# Estimates from a network trained on simulations for real and hypothetical materials (not simulated directly)

Calculations on Ir (001)/LiCl (001) (rock salt structure) with ML-r2SCAN+rVV10 with HSE06 band edges yield an n-SBH of 4.24 eV.
Calculations on Sc (0001)/LaInO3 (100) (orthorhombic perovskite structure) with ML-r2SCAN+rVV10 with HSE06 band edges yield an n-SBH of 0.56 eV.
With ML-r2SCAN+rVV10 with HSE06 band edges, we obtain for Sc (0001)/BeAl2O4 (100) (olivine structure) an n-SBH of 3.68 eV.
Calculations on CuAu (101)/Sc2Si2O7 (110) (thortveitite structure) with ML-r2SCAN+rVV10 with HSE06 band edges yield an n-SBH of 2.22 eV.
With ML-r2SCAN+rVV10 with HSE06 band edges, we obtain for NiAl (110)/TiO2 (001) (brookite structure) an n-SBH of 0.42 eV.
With ML-r2SCAN+rVV10 with HSE06 band edges, we obtain for Pd (111)/Zr-terminated CaZrO3 (010) (orthorhombic perovskite structure) an n-SBH of 2.94 eV.
Calculations on Sn (100)/KCl (110) (rock salt structure) with ML-r2SCAN+rVV10 with HSE06 band edges yield an n-SBH of 2.94 eV.
With ML-r2SCAN+rVV10 with HSE06 band edges, we obtain for TiN (001)/BaO (001) (rock salt structure) an n-SBH of 0.32 eV.
Calculations on Co (0001)/SiC (10−10) (4H structure) with ML-r2SCAN+rVV10 with HSE06 band edges yield an n-SBH of 1.64 eV.
With ML-r2SCAN+rVV10 with HSE06 band edges, we obtain for Mo (110)/CaF2 (110) (fluorite structure) an n-SBH of 3.45 eV.
With ML-r2SCAN+rVV10 with HSE06 band edges, we obtain for Sn(100) on ZrO2(100) (polar orthorhombic hafnia structure) an n-SBH of 1.31 eV.
With ML-r2SCAN+rVV10 with HSE06 band edges, we obtain for Pt (111)/C (110) (diamond structure) an n-SBH of 3.98 eV.